{"compound": "SbB3O6", "space_group": "P213", "system": "O vacancy", "method": "ML-hybrid DFT (HSE06)", "remark": "further charges may be stable", "(+/0) charge transition level above the VBM [eV]": 2.86}
{"compound": "trigonal Li2HgS2", "space_group": "P3m1, no. 156", "method": "ML-DFT (r2SCAN)", "effective mass of electrons [mₑ]": 0.269}
{"compound": "CuBr(110)/LiBr(110)", "method": "ML-r²SCAN+rVV10 with HSE06 band edges", "barrier height for holes going from CuBr to LiBr [eV]": 1.96}
{"compound": "KYMg2S4", "space_group": "P-3m1", "method": "ML-DFT (r2SCAN)", "formation enthalpy [eV atom⁻¹]": -1.91}
{"compound": "Ta2MoIr", "space_group": "P4/mmm", "method": "ML-DFT (r2SCAN)", "formation enthalpy [eV atom⁻¹]": -0.44}
{"compound": "rhombohedral RbYSc4Zr2N8", "space_group": "R-3m, no. 166", "method": "ML-r²SCAN, quasi-harmonic to first order", "direction-averaged linear expansion coefficient α_L(300 K) computed with the r2SCAN functional [ppm/K]": 9.5}
{"compound": "ScPd7", "space_group": "Fm-3m", "system": "(110) surface", "method": "ML-DFT (r2SCAN)", "electron work function [eV]": 4.51}
{"compound": "(301)-oriented tetragonal Hf2GeO2 surface", "space_group": "I4/mmm, no. 139", "method": "ML-DFT (r2SCAN)", "electron work function [eV]": 3.81}
{"compound": "orthorhombic Nb4Fe3Si5", "space_group": "Amm2, no. 38", "method": "ML-DFT (r2SCAN)", "remark": "without LO-TO splitting", "top zone-centre optical mode [cm-1]": 457}
{"compound": "rhombohedral Sc2Te2Se", "space_group": "R-3m, no. 166", "system": "temperature: 300 K", "method": "ML-DFT (r2SCAN)", "isotopically pure κ_ph [W m-1 K-1]": 4.8}
{"compound": "orthorhombic BiGa3O6F2", "space_group": "Cmmm, no. 65", "method": "ML-evGW0", "estimated energy gap [eV]": 2.55}
{"compound": "rhombohedral YIrF6", "space_group": "R-3, no. 148", "system": "F vacancy", "method": "ML-DD-RSH-CAM", "remark": "further charges may be stable", "(+/0) charge transition level above the VBM [eV]": 3.10}